Within ML-HSE06 + SOC, the Cd0.1875Mg0.8125Se/In0.625Ga0.375As heterojunction, (001) orientation, at the in-plane lattice constant of GaAs (remark: this method failed a lab check) is found to have a VBO (first layer − the second layer) of -1.6 eV.